formula & space group & theory & magnon bandwidth [meV] \\
\hline
Sc3Mg2Ru2 & Cmmm & ML-r²SCAN & 378 \\